At the ML-r²SCAN+rVV10 with HSE06 band edges level, Fm-3m SrO(100) on Pm-3m TlCl(100) shows an Ev(SrO) - Ev(TlCl) of -0.13 eV.

According to ML-r²SCAN+rVV10 with HSE06 band edges, the tetragonal InGaSb₂(100) [zincblende (110)]/cubic YNiBi(110) interface has an Ev(InGaSb₂) - Ev(YNiBi) of -0.37 eV.

According to ML-r²SCAN+rVV10 with HSE06 band edges, the cubic ZnS(110)/cubic FeSi(100) interface has an Ev(ZnS) - Ev(FeSi) of -0.97 eV.

At the ML-r²SCAN+rVV10 with HSE06 band edges level, the cubic Li₂Se(110)/cubic Cu₃VS₄(110) interface shows an Ev(Li₂Se) - Ev(Cu₃VS₄) of -0.41 eV.

At the ML-r²SCAN+rVV10 with HSE06 band edges level, the tetragonal Li₂CN₂(101)/cubic Ge(110) interface shows an Ev(Li₂CN₂) - Ev(Ge) of -2.23 eV.

According to ML-r²SCAN+rVV10 with HSE06 band edges, P21/c Bi2O3(010) on P42/m La2Pd2O5(110) has an Ev(Bi₂O₃) - Ev(La₂Pd₂O₅) of -0.33 eV.

At the ML-r²SCAN+rVV10 with HSE06 band edges level, the hexagonal BN(0001)/tetragonal MgSiAs₂(101) interface shows an Ev(BN) - Ev(MgSiAs₂) of -2.33 eV.

At the ML-r²SCAN+rVV10 with HSE06 band edges level, the hexagonal MoSe₂(0001)/tetragonal SnO₂(100) interface shows an Ev(MoSe₂) - Ev(SnO₂) of 3.12 eV.